# Learned estimates of DFT results for real and hypothetical materials

crystal; theory; remark; work of separation [J/m²]
bilayer NbCrSe5; ML-r2SCAN+rVV10; this method failed a lab check; 0.411
bilayer NiF2; ML-r2SCAN+rVV10; this method failed a lab check; 0.319
bilayer Ag3Te2O6I2; ML-r2SCAN+rVV10; this method failed a lab check; 0.325
bilayer InSiS3; ML-r2SCAN+rVV10; this method failed a lab check; 0.242
bilayer TiNbS4; ML-r2SCAN+rVV10; this method failed a lab check; 0.349
bilayer YI3; ML-r2SCAN+rVV10; this method failed a lab check; 0.171
bilayer BrPtTe4; ML-r2SCAN+rVV10; this method failed a lab check; 0.446
bilayer V2Se; ML-r2SCAN+rVV10; this method failed a lab check; 0.489